A fitted model's guesses for materials that may not exist (not first-principles results)

Q: What does ML-r2SCAN+rVV10 give for CuNiS4Y (P4_122) (remark: without LO-TO splitting)?
A: The highest zone-center phonon frequency is 378 cm-1.

Q: What does ML-r2SCAN+rVV10 give for Eu3Al2As4 (C2/c) (remark: without LO-TO splitting)?
A: The highest zone-center phonon frequency is 366 cm-1.

Q: What does ML-r2SCAN give for BaCa2FGaO4 (I4/mcm) (remark: without LO-TO splitting)?
A: The highest zone-center phonon frequency is 677 cm-1.

Task: estimate the ML-r2SCAN result for Ti7VN8 (Fm-3m) (remark: without LO-TO splitting).
Answer: highest zone-center phonon frequency 631 cm-1

Task: estimate the ML-r2SCAN+rVV10 result for Ga2SeTe3Zn (P1) (remark: without LO-TO splitting).
Answer: highest zone-center phonon frequency 235 cm-1

Q: What does ML-r2SCAN+rVV10 give for CdMgS2Te2Zn2 (P-1) (remark: without LO-TO splitting)?
A: The highest zone-center phonon frequency is 339 cm-1.

Q: What does ML-r2SCANh give for BaBi4CaO8 (P1) (remark: without LO-TO splitting)?
A: The highest zone-center phonon frequency is 643 cm-1.

Task: estimate the ML-r2SCAN result for AsN2H (P2/c) (remark: without LO-TO splitting).
Answer: highest zone-center phonon frequency 3775 cm-1

Q: What does ML-r2SCAN give for O24P6Sb2Ti3V (R3) (remark: without LO-TO splitting)?
A: The highest zone-center phonon frequency is 1205 cm-1.

Q: What does ML-r2SCAN+U+rVV10 give for FrMnCl3 (Pm-3m) (remark: without LO-TO splitting)?
A: The highest zone-center phonon frequency is 224 cm-1.

Task: estimate the ML-r2SCAN result for CoMgSi2 (Cmcm) (remark: without LO-TO splitting).
Answer: highest zone-center phonon frequency 439 cm-1

Q: What does ML-r2SCAN+rVV10 give for Mg4CdS5 (R3m) (remark: without LO-TO splitting)?
A: The highest zone-center phonon frequency is 396 cm-1.

Q: What does ML-r2SCAN+rVV10 give for Bi2HfPdSe6 (P1) (remark: without LO-TO splitting)?
A: The highest zone-center phonon frequency is 241 cm-1.

Task: estimate the ML-r2SCAN result for FORu (P4_2/m) (remark: without LO-TO splitting).
Answer: highest zone-center phonon frequency 716 cm-1

Task: estimate the ML-r2SCAN result for TaAu (I41md) (remark: without LO-TO splitting).
Answer: highest zone-center phonon frequency 177 cm-1

Task: estimate the ML-r2SCAN result for CuF12SnTiZn (I4/mmm) (remark: without LO-TO splitting).
Answer: highest zone-center phonon frequency 681 cm-1

Task: estimate the ML-HSE06 result for Bi3Ga5O12 (Ia-3d) (remark: without LO-TO splitting).
Answer: highest zone-center phonon frequency 730 cm-1

Task: estimate the ML-r2SCAN result for Tl2V2O6·H2O (Pbcm) (remark: without LO-TO splitting).
Answer: highest zone-center phonon frequency 3566 cm-1

Q: What does ML-r2SCAN+rVV10 give for PbBrF (Pnma) (remark: without LO-TO splitting)?
A: The highest zone-center phonon frequency is 289 cm-1.

Q: What does ML-HSE06 give for Cs2IrO12Pa2Ti (Imma) (remark: without LO-TO splitting)?
A: The highest zone-center phonon frequency is 877 cm-1.

Task: estimate the ML-r2SCAN result for KRb2Ca3H9 (P4mm) (remark: without LO-TO splitting).
Answer: highest zone-center phonon frequency 1256 cm-1

Q: What does ML-r2SCAN+rVV10 give for CF8Sn (Cm) (remark: without LO-TO splitting)?
A: The highest zone-center phonon frequency is 1406 cm-1.

Q: What does ML-r2SCAN+U give for FeYb2AlO6 (R3) (remark: without LO-TO splitting)?
A: The highest zone-center phonon frequency is 677 cm-1.

Task: estimate the ML-r2SCAN result for Ge2K3O7Sc (P6_3/mmc) (remark: without LO-TO splitting).
Answer: highest zone-center phonon frequency 909 cm-1

Q: What does ML-r2SCAN+rVV10 give for TiP2Se6 (Fdd2) (remark: without LO-TO splitting)?
A: The highest zone-center phonon frequency is 512 cm-1.

Q: What does ML-r2SCAN give for AsCa2LaMo2O12 (I4_1/a) (remark: without LO-TO splitting)?
A: The highest zone-center phonon frequency is 914 cm-1.

Task: estimate the ML-r2SCAN result for Al2BeC2 (P3m1) (remark: without LO-TO splitting).
Answer: highest zone-center phonon frequency 883 cm-1

Task: estimate the ML-r2SCAN+rVV10 result for La3Rb3S11Si2Tl2 (C222) (remark: without LO-TO splitting).
Answer: highest zone-center phonon frequency 530 cm-1

Task: estimate the ML-r2SCAN+rVV10 result for Ca5S4Te (R3) (remark: without LO-TO splitting).
Answer: highest zone-center phonon frequency 291 cm-1

Q: What does ML-r2SCAN0 give for F6K2Pt (P-3m1) (remark: without LO-TO splitting)?
A: The highest zone-center phonon frequency is 622 cm-1.

Q: What does ML-r2SCAN give for Cd2InReO6 (P21/c) (remark: without LO-TO splitting)?
A: The highest zone-center phonon frequency is 761 cm-1.

Task: estimate the ML-r2SCAN result for Li2O3Pd (C2/m) (remark: without LO-TO splitting).
Answer: highest zone-center phonon frequency 604 cm-1